Estimates for ideal, clean interfaces

orthorhombic Ca3Ti2O7(100)/cubic Ge(110) junction | ML-r²SCAN+rVV10 | work of separation per unit area 0.68 J/m²
orthorhombic Ni2Si(001)/rhombohedral LiRhO2(10-14) junction | ML-r²SCAN+rVV10 (remark: this method failed a lab check: work of separation) | work of separation per unit area 2.35 J/m²
hexagonal MoP(10-10)/cubic CsPbBr3(100) junction | ML-r²SCAN+rVV10 (remark: this method failed a lab check: work of separation) | work of separation per unit area 0.52 J/m²
hexagonal NbB2(10-11)/trigonal Hf2N2S(0001) junction | ML-r²SCAN+rVV10 (remark: this method failed a lab check: work of separation) | work of separation per unit area 1.66 J/m²
Pnma BiCuS2(001) on P-3m1 La2O2S(01-11) | ML-r²SCAN+rVV10 | work of separation per unit area 0.57 J/m²
P-6m2 TaN(10-10) on I4/mcm Ta2B(001) | ML-r²SCAN+rVV10 | work of separation per unit area 4.23 J/m²
monoclinic HfTe3(001)/orthorhombic InS(010) junction | ML-r²SCAN+rVV10 (remark: this method failed a lab check: work of separation) | work of separation per unit area 0.28 J/m²
orthorhombic Ca3SiO(100)/trigonal Er2O2Se(0001) junction | ML-r²SCAN+rVV10 | work of separation per unit area 0.93 J/m²
Fm-3m Ag(110) on Pca21 PtGeSe(010) | ML-r²SCAN+rVV10 (remark: this method failed a lab check: work of separation) | work of separation per unit area 1.32 J/m²
rhombohedral La4Ti3O12(0001)/trigonal SrMg2Sb2(0001) junction | ML-r²SCAN+rVV10 | work of separation per unit area 0.94 J/m²
hexagonal MoC(11-20)/cubic Ni3Si(110) junction | ML-r²SCAN+rVV10 | work of separation per unit area 4.56 J/m²
Ima2 Ca2Ga2O5(010) on R-3c TeO3(01-12) | ML-r²SCAN+rVV10 | work of separation per unit area 2.2 J/m²
tetragonal Ni2B(211)/hexagonal Ru(10-11) junction | ML-r²SCAN+rVV10 | work of separation per unit area 5.28 J/m²
orthorhombic BaAg2(011)/tetragonal W2B(101) junction | ML-r²SCAN+rVV10 | work of separation per unit area 2.06 J/m²
cubic PrHg(111)/trigonal Ta2C(01-11) junction | ML-r²SCAN+rVV10 | work of separation per unit area 2.3 J/m²
Rh(001) on Ga2O3(010) (β-gallia type) | ML-r²SCAN+rVV10 (remark: this method failed a lab check: a work of adhesion's change between two substrates) | interface separation energy 2.23 J/m²